| formula | space group | system | functional | VBM depth below vacuum [eV] |
|---|---|---|---|---|
| Sr2P7Br(110) slab | No. 198 | - | ML-r2SCAN meta-GGA | 5.01 |
| SrSnIr2O6 | C2/m | (001) surface | ML-r2SCAN meta-GGA | 1.54 |